Estimated by a model fitted to DFT

compound & theory & remark & interface separation energy [J/m^2] \\
\hline
Pm-3m RuAl(110)/R-3c AlF3(01-12) & ML-r2SCAN+rVV10 & this method failed a lab check: work of separation & 0.4 \\
Pmmn RuB2(001)/Pmn2_1 Te2SO7(110) & ML-r2SCAN+rVV10 & this method failed a lab check: work of separation & 1.6 \\
Pnma MgB4(101)/F-43m AlSb(110) & ML-r2SCAN+rVV10 & - & 1.5 \\
P4/mmm BaNb7O9(001)/Fm-3m Co2FeAl(111) & ML-r2SCAN+rVV10 & - & 2.1 \\